Task: estimate the ML-r2SCAN result for Mg3Rh3In (R-3m).
Answer: bulk modulus 114 GPa

Q: What does ML-r2SCAN+rVV10 with HSE06 band edges give for the cubic CdS(110)/zircon-type GdVO4(110) heterojunction (remark: 4f levels left out)?
A: The valence offset (film less substrate) is 2.31 eV.

Q: What does ML-r2SCAN give for amorphous GeSbSe (atomic ratio Ge:Sb:Se = 43:3:54) (remark: a learned potential made the glass)?
A: The static dielectric constant is 18.5.

Task: estimate the ML-r2SCAN+U result for a (100)-oriented perovskite ScVO3 surface (from the bulk band edges).
Answer: ionization potential 4.59 eV

Q: What does ML-r2SCAN+D3 give for amorphous SiAsSe (atomic ratio Si:As:Se = 7:31:62) (remark: a learned potential made the glass)?
A: The formation energy is -0.10 eV/atom.

Task: estimate the ML-r2SCAN+rVV10 result for a neutral Sr vacancy defect in strontium disilicide (SrSi2) (P21/m) (Sr-rich conditions).
Answer: formation energy 3.18 eV

Task: estimate the ML-r2SCAN with HSE06's shift result for amorphous Si23La4.9B4.5Zr2.4O65.1 (remark: a learned potential made the glass; this method failed a lab check).
Answer: estimated Tauc gap 6.24 eV

Task: estimate the ML-r2SCAN+rVV10 result for the (100) surface of PtEu4 (P2/m).
Answer: work function 2.69 eV

Q: What does ML-r2SCAN+rVV10 give for Sr8CAs3Se3 (R-3m)?
A: The plasma frequency is 1.15 eV.

Q: What does ML-r2SCAN give for a (01-12)-oriented HoBiS3 surface (R3c)?
A: The surface energy is 0.48 J/m².

Task: estimate the ML-r2SCAN result for Ba7Mg2Ca4Hf4O21 (I-4m2).
Answer: electronic permittivity by r2SCAN 3.90

Q: What does ML-r2SCAN+rVV10 give for thallium gallium sulfide (TlGaS2) (R-3m) (remark: without LO-TO splitting)?
A: The highest zone-center phonon frequency is 322 cm⁻¹.

Q: What does ML-r2SCAN give for HfNb3O6 (R-3) (remark: without LO-TO splitting)?
A: The highest zone-center phonon frequency is 774 cm⁻¹.

Task: estimate the ML-r2SCAN result for the (10-10) surface of La7Ti4OsO21 (P-3c1).
Answer: ionization potential 4.22 eV

Task: estimate the ML-r2SCAN+rVV10 result for K2Sr3Br8 (C2).
Answer: mean electron effective mass 0.41 electron masses

Q: What does ML-HSE06 with spin–orbit coupling give for the Al0.0625In0.9375As/In0.25Al0.4375Ga0.3125Sb interface, strained to AlAs0.0625Sb0.9375 (001) (remark: this method failed a lab check)?
A: The hole barrier from the first layer into the second is -0.48 eV.